Learned estimates of DFT results for possibly hypothetical materials (not simulated directly)

Within ML-r2SCAN+rVV10, Ag(001) deposited on Al-terminated Ti2AlC(0001) (211 MAX type) (remark: this method failed a lab check) is found to have a work of separation of 2.36 J m⁻². Within ML-r2SCAN+rVV10 with HSE06 band edges, a film of B2 ErMg(100) on rhombohedral KLaO2(10-14) (remark: this method failed a lab check; 4f levels left out) is found to have an electron injection barrier of 0.58 eV.